A machine-learned model estimated all of the following values to approximate the stated functional; they are not calculations or measurements. Some random noise has been added.

What does ML-estimated HSE06 give for the interstitial trapping energy of the defect in diamond cubic Si made by adding an interstitial Au atom to a vacancy decorated with one N on adjacent substitutional sites (remark: all defects neutral)? about 5.03 eV.
For the Ag–Pd complex (Ag_{i}–Pd_{i}) in silicon (Si), we find the ML-estimated HSE06 binding energy of the complex for neutral pair from neutral constituents (> 0 is attractive) to be about 0.6 eV.
Question: For the W_i defect bound to the vacancy-dopant cluster AsV in Ge (remark: all defects neutral), what is the interstitial-to-cluster binding energy in ML-estimated HSE06? Answer: about 3.0 eV.
Based on ML-estimated HSE06, the binding energy (positive if they attract) (between neutral defects) for the Hf–Al complex (Hf_i–Al_i) in diamond-cubic Ge (Fd-3m, cubic) is estimated at 1.5 eV.
Going by ML-estimated HSE06, the interstitial trapping energy for interstitial Na added to a dopant-vacancy complex of composition Ge3V in silicon-I (remark: all defects neutral) should be about 2.2 eV.
For reference, the ML-estimated HSE06 capture energy (drop in energy on adding one neutral interstitial to the neutral cluster) for diamond cubic Si containing Ag at an interstitial site attached to a vacancy whose nearest neighbours include two C is about 4.3 eV.
Density functional theory with ML-estimated HSE06 puts the interstitial trapping energy for F at an interstitial site added to the dopant-decorated vacancy Se2V in diamond cubic Si (Fd-3m) (remark: all defects neutral) at about 2.8 eV.
The ML-estimated HSE06 interstitial trapping energy for a dopant-vacancy complex of composition As3V in α-germanium after capturing one H atom in an interstitial position (remark: all defects neutral) is 2.2 eV.
